Every entry in this file is a machine-learned estimate of what the listed functional would return, not a calculated or measured result. Some random noise has been added.

With exchange and correlation described by ML-predicted r2SCAN, the interface segregation energy (lowest-energy interface site minus semiconductor bulk site) for Al substituting for Si at the interface of Si(111) with an overlayer of Ga (α-gallium) (remark: an idealized interface) is about -0.6 eV.
Result for a single C interstitial at the junction of VIr and Si(111) (remark: an idealized interface), ML-predicted r2SCAN level, segregation energy per dopant atom: -2.08 eV.
Modelling the ZrW2/Si(001) interface with Sb on a host lattice site (remark: an idealized interface) with ML-predicted r2SCAN, one finds that the dopant segregation energy is about -1.58 eV.
With the ML-predicted r2SCAN+rVV10 functional, the relaxed work of adhesion for K(110) bonded to tungsten carbide-type MoC(10-11) with a sheet density of 5.8e14 H atoms per cm² in between (remark: this method has passed no lab check, and failed one on pairs that react) works out to 1.0 J/m2.
For Re(0001) on Si3N4(0001) (β-silicon nitride structure) with 2.0 atoms/nm² of Cl trapped beneath the film (remark: not checked against measurements), the ML-predicted r2SCAN relaxed work of separation (cost per unit area of detaching the film, with the impurity on the more favourable face) is 1.9 J/m².
